Output of a DFT surrogate for possibly hypothetical materials (not simulated directly).

When hexagonal ordered La5As1.5Sb1.5 in P-62m is calculated with ML-r2SCAN, the Re(ε) at 633 nm is 1.6.